These calculated values have been blurred a little, so none is exact

baddeleyite-type HfO2, Si_Hf-N_i complex
functional: approximate HSE06
position of the +2/+1 level above the VBM: 2.8 eV

4H-SiC (P63mc), nearest-neighbour pair of substitutional Si on the C site and As at a site normally held by Si
functional: approximate HSE06
remark: As_Si–Si_C(+1) can rearrange into a lower defect; As_Si–Si_C can rearrange into a lower defect
Fermi-level-dependent binding energy at the valence band's top: 0.2 eV